compound & symmetry & theory & result \\
\hline
O$_{10}$STa$_{2}$Te$_{2}$ & C2/c, #15 & ML-r2SCAN meta-GGA & 33 component of the elastic stiffness tensor in Voigt notation 119 GPa \\
monoclinic BiVO$_{4}$(11$\bar{1}$)/NaLuS$_{2}$(0001) heterointerface & - & ML-r²SCAN+rVV10 with HSE06 band edges & conduction-band offset (BiVO$_{4}$ minus NaLuS$_{2}$) -1.46 eV \\
TmAgTe2 & P-3m1 & ML-r²SCAN+rVV10 & cohesion energy 4.22 eV/atom \\
Mn$_{5}$PdTe$_{8}$ & C2/m, #12 & ML-r2SCAN meta-GGA & elastic modulus 49.6 GPa \\